Estimated by a model fitted to DFT

Formula	Symmetry	System	Functional	Remark	Result
monoclinic ZrO2	P21/c	Mn on Zr's site next to interstitial Fe	ML-predicted hybrid DFT (HSE06)	shallow levels aren't counted	(+5/+4) thermodynamic transition level above the valence band edge 0.15 eV
monoclinic hafnium oxide	No. 14	Hf-site vacancy complexed with the vanadium interstitial	surrogate hybrid DFT (HSE06)	shallow levels aren't counted	(−2/−3) thermodynamic transition level above the valence band edge 4.46 eV
beta-silicon nitride	-	Br replacing N complexed with the Cr interstitial (Br_N–Crᵢ)	ML-predicted hybrid DFT (HSE06)	shallow levels aren't counted	(+1/0) thermodynamic transition level above the valence band edge 3.33 eV
2H-MoS2	P63/mmc	Na on Mo's site next to interstitial H	estimated hybrid DFT (HSE06)	shallow levels aren't counted	(0/−1) thermodynamic transition level above the valence band edge 0.31 eV
ZnTe (zinc telluride)	No. 216	W replacing Zn complexed with Zr replacing Zn (WZn–ZrZn)	ML-predicted hybrid DFT (HSE06)	shallow levels aren't counted	(+2/0) thermodynamic transition level above the valence band edge 1.25 eV
hexagonal lanthanum oxide	-	Sb replacing La complexed with Sn replacing La (SbLa–SnLa)	ML-hybrid DFT (HSE06)	shallow levels aren't counted	(−3/−5) thermodynamic transition level above the valence band edge 5 eV
diamond cubic silicon	No. 227	Sc at a substitutional site complexed with the Co interstitial (Sc_Si–Coᵢ)	surrogate hybrid DFT (HSE06)	shallow levels aren't counted	(+1/0) thermodynamic transition level above the valence band edge 0.09 eV
MgO (magnesium oxide)	No. 225	Sc replacing Mg complexed with Y replacing Mg (ScMg–YMg)	surrogate hybrid DFT (HSE06)	shallow levels aren't counted	(+2/+1) thermodynamic transition level above the valence band edge 5.63 eV
cubic yttrium oxide	No. 206	Mg replacing Y complexed with an O interstitial (Mg_Y–Oᵢ)	ML-predicted hybrid DFT (HSE06)	shallow levels aren't counted	(−1/−3) thermodynamic transition level above the valence band edge 2.48 eV
sinoite (disilicon dinitride oxide)	-	Hf replacing Si complexed with the Na interstitial (Hf_Si–Naᵢ)	surrogate hybrid DFT (HSE06)	shallow levels aren't counted	(+1/−1) thermodynamic transition level above the valence band edge 4.79 eV
2H-aluminum nitride	-	Cd replacing Al complexed with a N-site vacancy (CdAl–VN)	estimated hybrid DFT (HSE06)	shallow levels aren't counted	(+2/+1) thermodynamic transition level above the valence band edge 1.25 eV
zinc-blende indium phosphide	-	B replacing In complexed with a P-site vacancy (BIn–VP)	ML-estimated hybrid DFT (HSE06)	shallow levels aren't counted	(+3/+1) thermodynamic transition level above the valence band edge 0.37 eV
wurtzite gallium nitride	-	C replacing Ga complexed with Zr replacing Ga (CGa–ZrGa)	surrogate hybrid DFT (HSE06)	shallow levels aren't counted	(+2/+1) thermodynamic transition level above the valence band edge 2.67 eV
diamond-cubic germanium	No. 227	Ag at a substitutional site complexed with In at a substitutional site (AgGe–InGe)	ML-estimated hybrid DFT (HSE06)	shallow levels aren't counted	(0/−1) thermodynamic transition level above the valence band edge 0.19 eV
monoclinic gallium oxide	-	S replacing O complexed with the N interstitial (S_O–Nᵢ)	ML-estimated hybrid DFT (HSE06)	shallow levels aren't counted	(+3/+1) thermodynamic transition level above the valence band edge 1.7 eV
bixbyite indium oxide	-	C replacing O complexed with Te replacing O (CO–TeO)	ML-predicted hybrid DFT (HSE06)	shallow levels aren't counted	(+4/+2) thermodynamic transition level above the valence band edge 2.06 eV
HfZrO₄ (HZO)	No. 7	B replacing Hf complexed with F replacing O (BHf–FO), ordered alloy phase	surrogate hybrid DFT (HSE06)	shallow levels aren't counted	(+2/+1) thermodynamic transition level above the valence band edge 0.69 eV
cassiterite (tin dioxide)	-	S replacing O complexed with the Cr interstitial (S_O–Crᵢ)	ML-predicted hybrid DFT (HSE06)	shallow levels aren't counted	(+2/+1) thermodynamic transition level above the valence band edge 2.32 eV
fluorite calcium fluoride	-	Cu replacing Ca complexed with O replacing F (CuCa–OF)	ML-predicted hybrid DFT (HSE06)	shallow levels aren't counted	(−1/−2) thermodynamic transition level above the valence band edge 4.8 eV